Estimates for ideal, clean interfaces

Calculations on cubic SrZrO3(100) covered by pyrite-type PdSb2(100) with ML-predicted r2SCAN+rVV10 (remark: this method failed a lab check: work of separation) yield an ideal work of separation (W_sep) of 0.68 J/m2.

With ML-predicted r2SCAN+rVV10, we obtain for Rh(001) on top of B-terminated YB2(0001) (remark: this method has passed no lab check, and failed one on pairs that react) a separation work of 6.26 J/m2.

With ML-predicted r2SCAN+rVV10, we obtain for Pm-3m CuAu3(100) on Pm-3m NdHg(110) an ideal work of separation (W_sep) of 2.55 J/m2.

With ML-predicted r2SCAN+rVV10, we obtain for cubic BaSnO3(100) covered by hexagonal MoN(10-10) (remark: this method failed a lab check: work of separation) an ideal work of separation (W_sep) of 2.29 J/m2.

With ML-predicted r2SCAN+rVV10, we obtain for trigonal Co2AlSi2(11-20) covered by α-V3S(110) an ideal work of separation (W_sep) of 3.07 J/m2.

Calculations on cubic BP(100) covered by tetragonal PrOCl(001) with ML-predicted r2SCAN+rVV10 yield an ideal work of separation (W_sep) of 0.27 J/m2.

Calculations on hexagonal NbSe2(0001) covered by cubic PtSn2(110) with ML-predicted r2SCAN+rVV10 yield an ideal work of separation (W_sep) of 0.65 J/m2.

Calculations on Im-3m Li(111) on I4/mmm MoSi2(101) with ML-predicted r2SCAN+rVV10 yield an ideal work of separation (W_sep) of 2.52 J/m2.

With ML-predicted r2SCAN+rVV10, we obtain for bcc V(111) covered by trigonal Sb2Te(0001) an ideal work of separation (W_sep) of 3.03 J/m2.

Calculations on monoclinic In2Ge2O7(110) covered by tetragonal MnIr(112) with ML-predicted r2SCAN+rVV10 (remark: this method failed a lab check: work of separation) yield an ideal work of separation (W_sep) of 1.96 J/m2.

With ML-predicted r2SCAN+rVV10, we obtain for tetragonal CdSnAs2(110) covered by chalcopyrite CuAlTe2(110) an ideal work of separation (W_sep) of 1.18 J/m2.

With ML-predicted r2SCAN+rVV10, we obtain for I4/m Ti4O5(100) on Fm-3m Rh(100) an ideal work of separation (W_sep) of 4.22 J/m2.

With ML-predicted r2SCAN+rVV10, we obtain for bcc V(110) covered by hexagonal PtSn(10-11) an ideal work of separation (W_sep) of 3.69 J/m2.

Calculations on Fd-3m LuRh2(100) on Pm-3n Nb3Au(100) with ML-predicted r2SCAN+rVV10 yield an ideal work of separation (W_sep) of 5.11 J/m2.

With ML-predicted r2SCAN+rVV10, we obtain for orthorhombic Bi2TeO6(110) covered by orthorhombic PdF4(010) an ideal work of separation (W_sep) of 1.54 J/m2.

Calculations on fcc Rh(110) covered by cubic YPd3(110) with ML-predicted r2SCAN+rVV10 yield an ideal work of separation (W_sep) of 3.72 J/m2.

With ML-predicted r2SCAN+rVV10, we obtain for tetragonal Ir3Si(101) covered by tetragonal Ti5Se4(100) an ideal work of separation (W_sep) of 2.25 J/m2.

With ML-predicted r2SCAN+rVV10, we obtain for hexagonal MnBi(10-10) covered by hexagonal MoN(10-10) an ideal work of separation (W_sep) of 1.69 J/m2.

With ML-predicted r2SCAN+rVV10, we obtain for rhombohedral PdCoO2(0001) covered by trigonal Ta2C(01-11) an ideal work of separation (W_sep) of 5.05 J/m2.

Calculations on Pd(001) on top of Ta-terminated Ta2AlC(0001) with ML-predicted r2SCAN+rVV10 (remark: this method has passed no lab check, and failed one on pairs that react) yield a separation work of 5.73 J/m2.

Calculations on Pm-3m TmMg(110) on Fm-3m Rh(111) with ML-predicted r2SCAN+rVV10 yield an ideal work of separation (W_sep) of 4.45 J/m2.

With ML-predicted r2SCAN+rVV10, we obtain for rock-salt GdSb(100) covered by cubic ErSb(100) an ideal work of separation (W_sep) of 1.56 J/m2.

Calculations on cubic Li2AgSb(110) covered by antiperovskite Ti3AlN(110) with ML-predicted r2SCAN+rVV10 (remark: this method failed a lab check: work of separation) yield an ideal work of separation (W_sep) of 2.2 J/m2.

With ML-predicted r2SCAN+rVV10, we obtain for triclinic Nb2Se9(001) covered by tetragonal Sn(110) (remark: this method failed a lab check: work of separation) an ideal work of separation (W_sep) of 0.69 J/m2.